Estimates, from a fitted model

The ML-estimated band gap energy of Gd1.5Bi0.5SSe2 equals 0.80 eV.